To the reader: each result here is what a machine-learned model estimates the named functional would give, not a calculation or measurement. Some random noise has been added.

Property: pairing energy for neutral pair from neutral constituents (positive means attraction); system: Cl_As–F_As in B3 AlAs; ML-estimated DFT-HSE06 value: 1.4 eV.
Turning to a hydrogen–phosphorus defect pair (H_O–P_O) in beta-gallia (C2/m), the ML-estimated DFT-HSE06 binding energy E_b for neutral pair from neutral constituents (energy released on pairing) amounts to -0.67 eV.
Checked the ML-estimated DFT-HSE06 complex binding energy (neutral pair from neutral constituents, isolated defects minus complex) for Al on Si's site next to interstitial Cu in 4H-SiC (P63mc) and got about 3.2 eV.
The predicted neutral-state binding energy for a pair of adjacent defects in monolayer WSe2 comprising the Ca_W substitutional defect and an adsorbed Sc atom, using ML-estimated DFT-HSE06, is 2.34 eV.
The ML-estimated DFT-HSE06 value of the association energy for neutral defects (energy released on pairing) for interstitial Ta neighboring O replacing Te (Ta_i–O_Te) in cubic zinc telluride is 1.83 eV.
With exchange and correlation described by ML-estimated DFT-HSE06, the binding energy (positive if they attract) (between neutral defects) for Ba at the Ca position next to Cl at an interstitial site in cubic calcium fluoride is 1.84 eV.
Method: ML-estimated DFT-HSE06; property: binding energy (positive if they attract) (between neutral defects); structure: P on In's site next to Ta on Ga's site in InGaZnO4 (P2/m, an ordered alloy); value: 0.2 eV.
We consider a substitutional B dopant next to a substitutional Y dopant in cubic diamond (C), for which the ML-estimated DFT-HSE06 pair binding energy (positive = bound) for neutral pair from neutral constituents is 3.0 eV.
